## ordered Ba₀.₂₅Sr₀.₇₅Al₂ (R3m, rhombohedral), (0001) slab
ML-r2SCAN results
electron work function: 2.31 eV